Estimated by a model fitted to DFT

## Au (001)/MgWO4 (010) interface
surrogate r2SCAN+rVV10 results
remark: this method failed a lab check: a work of adhesion's change between two substrates
interfacial cleavage energy: 0.6 J m⁻²

## cubic LaSb (100) on monoclinic Ta2Se3 (10-1)
surrogate r2SCAN+rVV10 results
work of separation (WoS): 0.6 J m⁻²

## hexagonal NdGa2 (10-11) on TaN (10-10) (P-62m)
surrogate r2SCAN+rVV10 results
work of separation (WoS): 3.2 J m⁻²

## hexagonal NbN (10-10) on tetragonal Zr2Si (211)
surrogate r2SCAN+rVV10 results
work of separation (WoS): 3.7 J m⁻²

## fcc Ac (100) on cubic YP (100)
surrogate r2SCAN+rVV10 results
work of separation (WoS): 1.5 J m⁻²

## orthorhombic ScGe (111) on orthorhombic NiSi (001)
surrogate r2SCAN+rVV10 results
work of separation (WoS): 2.6 J m⁻²

## hexagonal Ti (10-10) on cubic PbS (111)
surrogate r2SCAN+rVV10 results
remark: this method failed a lab check: work of separation
work of separation (WoS): 2.9 J m⁻²

## P63/mmc Co(0001) on Pnma TiSi(210)
surrogate r2SCAN+rVV10 results
work of separation (WoS): 3.9 J m⁻²

## monoclinic CoGe (001) on orthorhombic BaH2 (100)
surrogate r2SCAN+rVV10 results
remark: this method failed a lab check: work of separation
work of separation (WoS): 2.1 J m⁻²

## monoclinic As2S3 (010) on hexagonal WS2 (0001)
surrogate r2SCAN+rVV10 results
work of separation (WoS): 0.3 J m⁻²

## trigonal Ag2F (10-10) on cubic FeNi3 (110)
surrogate r2SCAN+rVV10 results
work of separation (WoS): 2.3 J m⁻²

## ferroelectric orthorhombic ZrO2 (110) on cubic CsAu (110)
surrogate r2SCAN+rVV10 results
work of separation (WoS): 0.8 J m⁻²

## cubic HfRu (110) on perovskite LaRhO3 (100)
surrogate r2SCAN+rVV10 results
remark: this method failed a lab check: work of separation
work of separation (WoS): 4.5 J m⁻²

## orthorhombic Ni2Ge (001) on cubic ZnSe2 (110)
surrogate r2SCAN+rVV10 results
remark: this method failed a lab check: work of separation
work of separation (WoS): 2 J m⁻²

## Be (0001)/NiGe (111) interface
surrogate r2SCAN+rVV10 results
remark: this method has passed no lab check, and failed one on pairs that react
interfacial cleavage energy: 2.3 J m⁻²

## cubic Laves phase PrPt2 (100) on orthorhombic GeSe (001)
surrogate r2SCAN+rVV10 results
remark: this method failed a lab check: work of separation
work of separation (WoS): 1.9 J m⁻²

## cubic Ca3SnO (110) on tetragonal GeO2 (110)
surrogate r2SCAN+rVV10 results
work of separation (WoS): 1.3 J m⁻²

## cubic Co2MnSi (211) on L12 ScRh3 (100)
surrogate r2SCAN+rVV10 results
work of separation (WoS): 4.3 J m⁻²

## CrB-type NiB (111) on hexagonal Ni3N (11-21)
surrogate r2SCAN+rVV10 results
work of separation (WoS): 3.7 J m⁻²

## hexagonal LiPd (0001) on columbite MgNb2O6 (100)
surrogate r2SCAN+rVV10 results
remark: this method failed a lab check: work of separation
work of separation (WoS): 2.6 J m⁻²

## trigonal Sc2C (0001) on triclinic Ca2V2O7 (001)
surrogate r2SCAN+rVV10 results
remark: this method failed a lab check: work of separation
work of separation (WoS): 2.7 J m⁻²

## tetragonal TiGa3 (101) on orthorhombic Ir3Si4 (100)
surrogate r2SCAN+rVV10 results
work of separation (WoS): 2.9 J m⁻²

## cementite-type Cr3C (011) on tetragonal AcOCl (001)
surrogate r2SCAN+rVV10 results
remark: this method failed a lab check: work of separation
work of separation (WoS): 1.1 J m⁻²

## tetragonal Pd4S (110) on L12 VIr3 (110)
surrogate r2SCAN+rVV10 results
work of separation (WoS): 4.8 J m⁻²